{"formula": "Al4C3NSm", "sg": "C2/m", "xc": "ML-r2SCAN", "heat of formation [eV atom⁻¹]": -0.61}
{"formula": "Ir32ZnSi31", "sg": "Im-3m", "xc": "ML-r2SCAN", "heat of formation [eV atom⁻¹]": -0.53}
{"formula": "Fe3Pd8", "sg": "C2/m", "xc": "ML-r2SCAN", "heat of formation [eV atom⁻¹]": -0.15}
{"formula": "Ag5SbSr", "sg": "I4_1md", "xc": "ML-r2SCAN", "heat of formation [eV atom⁻¹]": -0.22}
{"formula": "CrCuS3Sr", "sg": "P2_1/m", "xc": "ML-r2SCAN+rVV10", "heat of formation [eV atom⁻¹]": -1.33}
{"formula": "La4Rh3RuSb8", "sg": "P4/nmm", "xc": "ML-r2SCAN+rVV10", "heat of formation [eV atom⁻¹]": -0.95}
{"formula": "Hf7N9Nb2", "sg": "I4mm", "xc": "ML-r2SCAN", "heat of formation [eV atom⁻¹]": -1.75}
{"formula": "Al2GeInO6", "sg": "R32", "xc": "ML-r2SCAN+U", "heat of formation [eV atom⁻¹]": -2.50}
{"formula": "GaN2Ti", "sg": "P-4m2", "xc": "ML-r2SCAN", "heat of formation [eV atom⁻¹]": -1.01}
{"formula": "Br4I2PaRb2", "sg": "I4/mmm", "xc": "ML-r2SCAN+rVV10", "heat of formation [eV atom⁻¹]": -1.75}
{"formula": "BaSr2Zn9", "sg": "R-3m", "xc": "ML-r2SCAN", "heat of formation [eV atom⁻¹]": -0.19}
{"formula": "In3KTb", "sg": "I-4m2", "xc": "ML-r2SCAN", "heat of formation [eV atom⁻¹]": -0.39}
{"formula": "CuPt6", "sg": "Cmcm", "xc": "ML-r2SCAN", "heat of formation [eV atom⁻¹]": -0.04}
{"formula": "As4Ge2Ti5", "sg": "P-3m1", "xc": "ML-r2SCAN", "heat of formation [eV atom⁻¹]": -0.82}
{"formula": "Al6AuSr", "sg": "P4/mmm", "xc": "ML-r2SCAN", "heat of formation [eV atom⁻¹]": -0.36}
{"formula": "RuPoCl6", "sg": "R3", "xc": "ML-r2SCAN+rVV10", "heat of formation [eV atom⁻¹]": -0.79}
{"formula": "In7GaSn4", "sg": "C2/m", "xc": "ML-r2SCAN", "heat of formation [eV atom⁻¹]": 0.08}
{"formula": "AlFeNi16Sn3Pt3", "sg": "Pmmm", "xc": "ML-r2SCAN", "heat of formation [eV atom⁻¹]": -0.19}
{"formula": "AtOY", "sg": "P4/nmm", "xc": "ML-r2SCAN+rVV10", "heat of formation [eV atom⁻¹]": -2.93}
{"formula": "MoRu3W", "sg": "C2/m", "xc": "ML-r2SCAN", "heat of formation [eV atom⁻¹]": 0.02}
{"formula": "AcBe2O5Sm", "sg": "C2", "xc": "ML-r2SCAN", "heat of formation [eV atom⁻¹]": -3.34}
{"formula": "GeO6Te2", "sg": "P4_2/mnm", "xc": "ML-r2SCAN", "heat of formation [eV atom⁻¹]": -1.13}
{"formula": "Br8Fe2In", "sg": "Cm", "xc": "ML-r2SCAN+U+rVV10", "heat of formation [eV atom⁻¹]": -0.71}
{"formula": "Mn4FeAl5", "sg": "P4/mmm", "xc": "ML-r2SCAN", "heat of formation [eV atom⁻¹]": -0.28}